These calculated values have been blurred a little, so none is exact

Q: What does approximate HSE06 give for the first-neighbour pair formed by interstitial H and substitutional C on the O site in monoclinic HfO2 [P21/c]?
A: The binding energy (positive if they attract) (C_O(-2) + H_i(-1) → C_O–H_i(-3)) is -0.06 eV.

Task: estimate the approximate HSE06 result for substitutional La on the Al sublattice next to Si on the Al site in alpha-Al2O3.
Answer: binding energy (positive if they attract) (La_Al(0) + Si_Al(-1) → La_Al–Si_Al(-1)) 0.24 eV

Q: What does approximate HSE06 give for C replacing a Si atom next to an extra, interstitial N atom in 4H-SiC (remark: C_Si–N_i(0) can rearrange into a lower defect; C_Si–N_i can rearrange into a lower defect; N_i can rearrange into a lower defect)?
A: The charge-neutral pair binding energy is 2.1 eV.

Q: What does approximate HSE06 give for one Ga atom in an interstitial position next to the Zn_Ga substitutional defect in wurtzite GaN (remark: Zn_Ga–Ga_i(0) has rearranged away from the named sites)?
A: The neutral binding energy is 3.6 eV.

Q: What does approximate HSE06 give for Ga on As's site next to Si on As's site in zinc-blende GaAs?
A: The binding energy (positive if they attract) (Ga_As(+1) + Si_As(-1) + h⁺ → Ga_As–Si_As(+1)) is 0.22 eV.

Q: What does approximate HSE06 give for a complex of an Al atom occupying an In site and Si on the In site in bixbyite In2O3?
A: The pair binding energy at total charge +1 is 0.21 eV.

Task: estimate the approximate HSE06 result for a vacant Zn site with one Mg atom in place of a host Zn atom as its nearest neighbour in wurtzite ZnO [P63mc].
Answer: defect-pair binding energy for Mg_Zn(0) + v_Zn(+1) → Mg_Zn–v_Zn(+1) 0.06 eV

Task: estimate the approximate HSE06 result for F at a site normally held by O with Al at a site normally held by Si as its nearest neighbour in α-quartz SiO2.
Answer: binding energy with the Fermi level at mid-gap 2.5 eV